{"formula": "La3Al2Si4", "sg": "C2/m, no. 12", "case": "neutral Si vacancy (V_Si), Si-rich regime", "xc": "ML-r²SCAN", "defect formation energy [eV]": 0.86}
{"formula": "Tl2ZrS3", "sg": "P-1, no. 2", "case": "Tl vacancy (V_Tl), growth conditions giving the lowest defect formation energy", "xc": "ML-r2SCAN+rVV10 with HSE06 band edges", "remark": "further charges may be stable", "formation energy with Fermi level in mid gap [eV]": -0.07}
{"formula": "NbSi3 on amorphous ZrO2 with 7 O/nm² between them", "xc": "ML-r²SCAN", "remark": "a learned potential made the glass; this method failed a lab check", "effective work function [eV]": 3.95}
{"formula": "Cu(111) on LiTaO3(11−20) (lithium niobate structure)", "xc": "ML-r2SCAN+rVV10 with HSE06 band edges", "electron barrier [eV]": 1.35}
{"formula": "AlPdSb(101) surface", "sg": "Pnma, no. 62", "xc": "ML-r²SCAN", "surface energy [J/m²]": 0.59}
{"formula": "NaHF2(01-12) [R-3m]/AlAsO4(10-12) [P3121] heterojunction, fit 2", "xc": "ML-r2SCAN+rVV10 with HSE06 band edges", "valence offset (film less substrate) [eV]": -1.14}
{"formula": "Rh", "sg": "Fm-3m", "case": "(111) surface", "xc": "ML-r²SCAN", "adsorption energy of H by r2SCAN [eV]": -0.64}
{"formula": "CaLaPt2Zn2", "sg": "P-3m1", "xc": "ML-r²SCAN", "resistivity at 300 K [μΩ cm]": 27.8}